These calculated values have been blurred a little, so none is exact

When a complex of a Cl-on-O substitution and a Cl-on-O substitution in alpha-alumina is calculated with approximate HSE06 (remark: at or just beyond a band edge in HSE06), the transition level below conduction band (0/-1) is -0.29 eV.
We ran approximate HSE06 on In on Hf's site next to Mg on Hf's site in monoclinic HfO2 (P21/c) (remark: the host may rearrange around In_Hf–Mg_Hf(+2); the host may rearrange around In_Hf–Mg_Hf(+1)) and found that its transition level above valence band (+2/+1) is 0.42 eV.